Learned estimates of DFT results for possibly hypothetical materials.

With ML-DFT-HSE06, we obtain for Sr2MgGaSe5 (Cmc21) a predicted energy gap of 0.00 eV. With ML-DFT-HSE06, we obtain for K2SiF6 (Fm-3m) a predicted energy gap of 9.91 eV. With ML-DFT-HSE06, we obtain for InAgGe (F4̄3m) a predicted energy gap of 0.00 eV. Calculations on ZrHfNi₂O₆ (Pc) with ML-DFT-HSE06 yield a predicted energy gap of 4.78 eV. Calculations on IOF (R3̄) with ML-HSE06+D3 yield a predicted energy gap of 2.69 eV. With ML-DFT-HSE06, we obtain for SnCu₈Si₃S₁₂ (P1) a predicted energy gap of 1.70 eV. Calculations on AgCNH₂S₂ (I4̄2d) with ML-DFT-HSE06 yield a predicted energy gap of 3.08 eV. With ML-DFT-HSE06, we obtain for SnF₄ (tin(IV) fluoride) (P2₁/c) a predicted energy gap of 5.80 eV.